| Formula | Symmetry | Case | Functional | Remark | Result |
|---|---|---|---|---|---|
| Na2CaSiS4 | I-42m, no. 121 | - | ML-TASK | - | estimated band gap 4.7 eV |
| CeZnGa | P6_3/mmc, no. 194 | (10-10) facet | ML-r²SCAN | - | work function Φ 2.8 eV |
| Ca5In2 | Ibam, no. 72 | - | ML-r²SCAN | - | enthalpy of formation -0.4 eV atom⁻¹ |
| BaReO3 | P63/mmc | - | ML-r²SCAN | - | high-frequency dielectric constant 6.7 |
| Sr2MgS3 | P-3m1, no. 164 | - | ML-r²SCAN+rVV10 | - | conduction-band effective mass 0.5 m₀ |
| amorphous Nb86P14 oxide | - | - | ML-r²SCAN | a learned potential made the glass | low-frequency dielectric constant 20 |
| Mg2Pd6B | P-62m, no. 189 | - | ML-r²SCAN | - | plasma energy 4.8 eV |
| CsScB4 | Immm | - | ML-GGA-PBEsol | - | estimated band gap 0.0 eV |
| Cr6IrSnO | Pmn2_1, no. 31 | - | ML-GGA-PBEsol | - | shear modulus 100 GPa |
| AlGaN2(000-1)–NiSb interface | - | - | ML-r²SCAN | - | interfacial energy σ 2.1 J/m² |
| a-Y2O3-MgO-SrO-SiO2 (24.7 mol% SrO, 23.5 mol% Y2O3 and 16 mol% SiO2, balance MgO) | - | - | ML-r²SCAN | a learned potential made the glass | ΔE_f -3.3 eV atom⁻¹ |
| amorphous Ga47Zn37W16 oxide | - | - | ML-r²SCAN+rVV10 | a learned potential made the glass | mass density (ρ) 5.6 g/cc |
| LaY2H6 | P-62m, no. 189 | - | ML-r²SCAN | - | plasma energy 2.8 eV |
| Ca3Ir | Cmcm, no. 63 | (132) facet | ML-r²SCAN | - | γ_surf 0.6 J/m² |
| MgTi5Co4 | P4/mmm, no. 123 | - | ML-r²SCAN | - | shear modulus 71 GPa |
| Ba5Si3B | P6_3/mcm, no. 193 | (10-10) facet | ML-r²SCAN | - | γ_surf 0.5 J/m² |